ML-PBEsol gives a triclinic GaPtRhFe(101) slab [P-1] a surface energy per unit area of 1.9 J/m^2.
ML-r²SCAN gives tetragonal GaCu2LaSi [I4mm] a plasma energy of 5.4 eV.
ML-r²SCAN predicts that orthorhombic ScAsS3 [Pna21] has a static relative permittivity of 17.
ML-r2SCAN+rVV10 gives a tetragonal HfGe2O6(110) slab [P42/mnm] an ionization potential (IP) of 8.0 eV.
ML-r²SCAN predicts that a trigonal Ti5Cd24TeO36(2-10) slab [P-3] has a surface energy per unit area of 0.8 J/m^2.
ML-r²SCAN gives tetragonal Pt2NiSc [P4/mmm] a ΔEf of -0.9 eV/atom.
ML-r2SCAN+rVV10 gives Ag(111)/CaTiO3(001) (remark: this method failed a lab check) a work of separation W_sep of 0.7 J/m^2.
ML-r2SCAN+rVV10 predicts that orthorhombic Al2Sr3P4 [Pnnm] has a valence-band hole effective mass of 0.6 m_e.
ML-r2SCAN+U predicts that Ba16CoSc7Mo8O48 [Fmmm] has an estimated Eg of 0.7 eV.
ML-r2SCAN with HSE06's shift predicts that Si26.2P4Al3O66.8 glass (remark: a learned potential made the glass; this method failed a lab check) has an estimated band gap energy by the Tauc method of 7.6 eV.
ML-r2SCAN+U gives hexagonal Ni4MgCu3O12 [P-6m2] a bulk modulus of 195 GPa.
an ML model of a dielectric-dependent hybrid+SOC predicts that the La0.5Y0.5Al0.75In0.25O3–YGaO3 heterointerface (substrate: PrScO3(001)) (remark: this method failed a lab check) has a conduction band offset of YGaO3 with respect to La0.5Y0.5Al0.75In0.25O3 of -0.9 eV.
ML-r²SCAN gives Cr and Sc on each other's sites in tetragonal Cr3Sc [I4/mmm] (charge: 0) an energy required to interchange two atoms on nearby lattice sites of 0.9 eV.
ML-r2SCAN+rVV10 predicts that Sr4SiAs4 [P-43n] has a valence-band hole effective mass of 1.3 m_e.
an ML model of the study of adsorption in HSE06+D4 (starting from r2SCAN+rVV10's structures) predicts that the (100) surface of MgBe2Se3 [Cmc21] has an energy change on oxygen adsorption using the HSE06 hybrid functional with Grimme's D4 dispersion of 1.2 eV.
ML-r2SCAN with HSE06 band edges predicts that Cu vacancy in CuInS2 [P-4m2] (remark: further charges may be stable) has a (0/1-) thermodynamic transition level above the valence band edge of 0.0 eV.